Estimates, from a fitted model

ML-estimated melting temperature [kelvin]:
PrRb$_{3}$I$_{6}$ 880
Si$_{3}$N$_{5}$ 1800
Fe$_{2}$GeSe$_{4}$ 1100
Cs$_{1.53}$Rb$_{0.47}$ 320
Br$_{6}$N$_{6}$ 240
Ag$_{0.89}$Ge$_{0.11}$ 1000
SBr$_{4}$ 310
Cs$_{0.75}$Rb$_{0.25}$Tl$_{0.84}$Cl$_{3}$ 630